Surrogate-model predictions

Q: What does estimated HSE06 give for C on O's site next to Cd on Al's site in α-Al2O3 [R-3c]?
A: The binding energy E_b for C_O⁻ + Cd_Al⁻ → (C_O-Cd_Al)²⁻ (energy cost of separating the pair) is -0.44 eV.

Q: What does ML-HSE06 give for a defect pair of Pt at the Si position and an O interstitial (Pt_Si–O_i) in zincblende Si0.5Ge0.5 (atomically ordered alloy)?
A: The binding energy E_b for neutral pair from neutral constituents (energy cost of separating the pair) is 0.41 eV.

Q: What does surrogate HSE06 give for a defect pair of a Fe interstitial and a Li interstitial (Fe_i–Li_i) in 4H-SiC?
A: The binding energy E_b for neutral pair from neutral constituents (energy cost of separating the pair) is 0.7 eV.

Task: estimate the estimated HSE06 result for a defect pair of Ta at the Ti position and Zr at the Ti position (TaTi–ZrTi) in rutile TiO2.
Answer: binding energy E_b for Ta_Ti⁺ + Zr_Ti⁰ → (Ta_Ti-Zr_Ti)⁺ (energy cost of separating the pair) -0.05 eV